Machine-learning estimates, not calculations

formula & system & theory & remark & result \\
\hline
polar orthorhombic HfO2 & complex of Mn on the Hf sublattice and Cu occupying one Hf site at nearest-neighbour separation & surrogate HSE06 & - & stabilization energy of the pair in Cu_Hf(-3) + Mn_Hf(-3) → Cu_Hf–Mn_Hf(-6) -1.02 eV \\
4H-SiC & Ga on Si's site next to Hf on C's site & ML-HSE06 & shallow levels aren't counted & ε(+2/+1) referenced to the valence band edge 0.45 eV \\